# Values estimated by a neural network for materials that may not exist

Compound  Space group  System  Theory  Median phonon scattering time for heat-carrying modes [ps]
Ca3AlN3  Cmcm  at 300 kelvin  ML-r²SCAN  5.8